Rough figures, taken from calculations and perturbed at random.

Density functional theory with approximate r2SCAN meta-GGA puts the transition level above valence band (+4/+2) for Cl on O's site next to La on Zr's site in monoclinic ZrO2 (P21/c) at about 0.12 eV.
Approximate r2SCAN meta-GGA predicts the transition level above valence band (+2/0) for the complex formed by substitutional zirconium on the yttrium site and substitutional silicon on the yttrium site in bixbyite Y₂O₃ to be 3.4 eV.
Our approximate r2SCAN meta-GGA estimate of the transition level above valence band (+1/-1) for substitutional germanium on the aluminum site in wurtzite AlN is about 4.57 eV.
For Ca on La's site next to a vacancy of La in rhombohedral LaAlO3 (R-3c) (remark: the host may rearrange around Ca_La–v_La(+1); a lower state of Ca_La–v_La(+1) may be missing; the host may rearrange around Ca_La–v_La(0)), approximate HSE06 hybrid DFT gives the transition level above valence band (+1/0) as about 0.42 eV.
Our approximate HSE06 hybrid DFT estimate of the transition level above valence band (-1/-2) for La on Ca's site next to a vacancy of F in CaF2 (Fm-3m) is 9.05 eV.
The approximate r2SCAN meta-GGA transition level above valence band (-1/-3) for a missing phosphorus atom in zincblende GaP (remark: v_P(-3) can rearrange into a lower defect; v_P can rearrange into a lower defect; a lower state of v_P(-3) may be missing) is about 2.08 eV.
Density functional theory with approximate HSE06 hybrid DFT puts the transition level above valence band (+1/0) for the complex formed by substitutional vanadium on the silicon site and substitutional magnesium on the silicon site in 4H-SiC at about 0.09 eV.
Approximate r2SCAN meta-GGA predicts the transition level above valence band (+2/+1) for the complex formed by a hydrogen interstitial and substitutional nitrogen on the oxygen site in cassiterite (SnO₂) to be -0.18 eV.
For the transition level above valence band (-1/-2) for an oxygen–aluminum divacancy in alpha-Al₂O₃, the approximate PBE0 value is 5.34 eV.
Modelling the complex formed by substitutional gallium on the aluminum site and substitutional calcium on the aluminum site in wurtzite AlN (P6₃mc, No. 186) with approximate r2SCAN meta-GGA, one finds that the transition level above valence band (0/-1) is about 0.60 eV.
The approximate HSE06 hybrid DFT value of the transition level above valence band (+1/0) for substitutional aluminum on the titanium site in anatase TiO₂ (I4₁/amd, No. 141) (remark: the host may rearrange around Al_Ti(+1)) is about 0.18 eV.
Checked the approximate PBE0 transition level above valence band (-2/-3) for Mg on Hf's site next to W on Hf's site in monoclinic HfO2 (P21/c) and got 6.13 eV.
For the complex formed by substitutional zirconium on the aluminum site and substitutional fluorine on the oxygen site in alpha-Al₂O₃, the approximate PBE0 transition level above valence band (0/-1) is about 6.81 eV.
Applied to the complex formed by substitutional tungsten on the indium site and substitutional hafnium on the indium site in InGaZnO₄ (P2/m, No. 10, an ordered alloy) (remark: Hf_In–W_In(+4) may not be converged), approximate r2SCAN meta-GGA gives the transition level above valence band (+4/+3) as 1.28 eV.
Modelling the complex formed by substitutional nitrogen on the oxygen site and substitutional nitrogen on the oxygen site in monoclinic ZrO₂ (P2₁/c, No. 14) with approximate r2SCAN meta-GGA, one finds that the transition level above valence band (+1/-2) is 1.55 eV.
We consider the complex formed by substitutional zirconium on the silicon site and substitutional sulfur on the oxygen site in alpha-quartz SiO₂ (remark: S_O–Zr_Si(+3) may not be converged; the host may rearrange around S_O–Zr_Si(+2)), for which the approximate PBE0 transition level above valence band (+3/+2) is 0.9 eV.
